formula  space group  system  method  remark  result
NaLa₇Co₅₆Ru₁₂  R3̄m  -  ML-r2SCAN  -  bulk modulus K 146 GPa
KHF₂  I4/mcm  Cuᵢ center  ML-r²SCAN with HSE06 band edges  further charges may be stable  acceptor ionization energy (0/-1) 7.70 eV
Zn4Cd3Ga2S10  P-4m2  -  ML-r2SCAN  -  G 26.7 GPa
CaMg₂In₂  I4/mmm  (102) facet  ML-r2SCAN  -  surface energy γ 0.73 J m-2
tantalum-germanium-selenium glass (15 at.% Ta, 14 at.% Ge and 71 at.% Se)  -  -  ML-r2SCAN  a learned potential made the glass  zero-frequency dielectric constant 10.8
K2AgNbS4  Fddd  interstitial H  an ML model of the study of a defect (r²SCAN, against HSE06's band edges)  further charges may be stable  E_form (mid-gap Fermi level, growth conditions favoring the defect) 1.81 eV
Rb₂Nb₄₀Sb₁₁Se₄I₂  Imm2  -  ML-HSE06  -  predicted E_gap 0.00 eV
La-Si-Te-Zr-O glass (cation ratio La:Si:Te:Zr = 48:20:18:14)  -  -  ML-r²SCAN+rVV10  a learned potential made the glass  elastic modulus (E) 71 GPa
La₂MgTe₄  Fd3̄m  La_Te center  ML-r²SCAN+rVV10 with HSE06 band edges  further charges may be stable  (+1/0) charge transition level above the VBM 1.41 eV
SrHfₓGe₁₋ₓO₃ (x = 0.25)/AgNbₓSb₁₋ₓO₃ (x = 0.75) (substrate: SrTiO₃(001))  -  -  an ML model of a dielectric-dependent hybrid + SOC  this method failed a lab check  valence band offset (first layer relative to the second layer) -0.66 eV
sodalite-type Sr₄Al₆O₁₂Se  -  (110) facet  ML-r2SCAN  -  E_vac − E_VBM 3.91 eV
CsRa₂PAu₂Se  P1  at 300 K  ML-r²SCAN+rVV10  -  lattice thermal conductivity κ_pure of isotopically pure material 0.70 W m⁻¹ K⁻¹